- Na3TlCu2Ag3AsO10 [P-1]: ML-r2SCAN+rVV10 predicted band gap 0.3 eV
- IrSb2 [No. 14], Eu atom occupying a Sb lattice site: ML-DD-RSH-CAM (remark: further charges may be stable) transition level above valence band (0/-1) 0.1 eV
- NbNiZn2 [No. 123]: ML-DFT (r2SCAN) predicted band gap 0.0 eV
- fcc Cu(100)/monoclinic ZrO2(110): ML-r2SCAN+rVV10 (remark: this method failed a lab check) work of separation 1.3 J/m²
- Ca3La3Pd4 [No. 38]: ML-DFT (r2SCAN) plasma frequency 2.2 eV
- KBiMnCl6 [No. 163]: ML-r2SCAN+U+rVV10 formation energy -1.6 eV/atom
- Sr4Y4ErCuSe12 [No. 62]: ML-r2SCAN+rVV10 mean lattice thermal conductivity with one isotope of each element at 300 K by the Boltzmann equation in r2SCAN 1.2 W/(m K)
- ML PtTe2 on a TaC(100) electrode: ML-r2SCAN+rVV10 with HSE06 band edges (remark: this method failed a lab check) electron barrier 0.5 eV